# Properties predicted by machine learning

crystal  space group  system  method  surface energy per unit area [J m⁻²]
Tc₂PrBa₂  No. 15  (110) facet  ML-r²SCAN+rVV10  0.54